Co1 K2 O4 Si1 (I4/mmm) | ML-r2SCAN+U | magnetic energy difference ΔE = E_other − EFM (lowest-energy other order) -4 meV per magnetic atom
Cu2 Ge1 Ni1 Se3 Te1 (Fmm2) | ML-r2SCAN | net spin moment 0.000 μB per atom
Rb1 Rh1 S2 (P-3m1) | ML-r2SCAN | density of states effective mass of holes 6.7 m₀
SmNbO4 (I41/amd) | ML-r2SCAN (remark: 4f levels left out) | first-order pressure coefficient of the electronic gap 10 meV/GPa
Co2 Ru1 Zr8 (C2/m) | ML-r2SCAN | electronic DOS at the Fermi energy 0.77 per eV per atom
Br8 Ga3 In1 (P2/m) | ML-r2SCAN+rVV10 | splitting between the lowest and second-lowest conduction bands 0.12 eV
Al2 Au2 Cu5 (C2/m) | ML-r2SCAN | reflectivity at 450 nm 54.2 %
Ir(111) on corundum-type In2O3(01−12) | ML-r2SCAN+rVV10 (remark: this method failed a lab check) | θc 108 degrees
amorphous (ZrO2)0.439(HfO2)0.405(Al2O3)0.156 | ML-r2SCAN+rVV10 (remark: a learned potential made the glass) | mean cationic coordination number ⟨CN⟩ 6.00
Ta2OsAl3 (P63/mmc) | ML-r2SCAN | ħω of the lowest plasmon 20.9 eV
Pd1 Pt9 Ta2 (P4/mmm) | ML-r2SCAN | E_form (SOC) -0.55 eV atom⁻¹
Ce1 N2 Pa1 Te1 (I4mm) | ML-r2SCAN | reflectivity at 650 nm 29.4 %
I6H18Cl4N2Pd (P-1) | ML-r2SCAN+rVV10 | splitting between the lowest and second-lowest conduction bands 0.94 eV
Ag9 O48 Ta16 (Fmmm) | ML-r2SCAN+U | Fermi-level density of states 0.134 per eV per atom
Si1 Sn2 (P-3) | ML-r2SCAN | reflectance R(λ_dip) 49.1 %
Hf2PSe (R-3m) | ML-r2SCAN | unscreened Drude plasma energy 5.05 eV